Estimated by a model fitted to DFT

Within ML-predicted r2SCAN+rVV10, P63mc MoN(10-11) on Fm-3m VH2(111) is found to have an interface separation energy of 3.23 J/m².

the PdAs2(100) (Pa-3)/Ti2C(100) (Fd-3m) interface was studied in ML-predicted r2SCAN+rVV10, where its interface separation energy equals 2.72 J/m².

the Pt(100) (Fm-3m)/Si(100) (Fd-3m) interface was studied in ML-predicted r2SCAN+rVV10 (remark: this method failed a lab check: work of separation), where its interface separation energy equals 5.67 J/m².

the Au(100) (Fm-3m)/ZrTe(10-11) (P-6m2) interface was studied in ML-predicted r2SCAN+rVV10, where its interface separation energy equals 2.44 J/m².

Within ML-predicted r2SCAN+rVV10, the HfRu(100) (Pm-3m)/AgCd2GaS4(100) (Pmn2_1) interface (remark: this method failed a lab check: work of separation) is found to have an interface separation energy of 2.66 J/m².

Within ML-predicted r2SCAN+rVV10, the Ti(10-11) (P6_3/mmc)/MgH2(101) (P4_2/mnm) interface (remark: this method failed a lab check: work of separation) is found to have an interface separation energy of 2.3 J/m².

Within ML-predicted r2SCAN+rVV10, P63/mmc Ru(0001) on Fd-3m ZnGa2O4(111) (remark: this method failed a lab check: work of separation) is found to have an interface separation energy of 1.95 J/m².

Within ML-predicted r2SCAN+rVV10, In(101) on WB(112) (α-MoB structure) (remark: this method has passed no lab check, and failed one on pairs that react) is found to have a work of interfacial separation per unit area of 1.87 J/m².